Surrogate-model predictions

diamond-cubic Ge (space group Fd3̄m, no. 227), As_Ge–Hf_Ge pair
functional: ML-HSE06
pair binding energy (neutral pair from neutral constituents, > 0 is attractive): 0.31 eV

alpha-Al₂O₃ (space group R3̄c, no. 167), C_O–Cuᵢ pair
functional: surrogate HSE06
remark: shallow levels aren't counted
ε(3+/1+) − Ev: 2.27 eV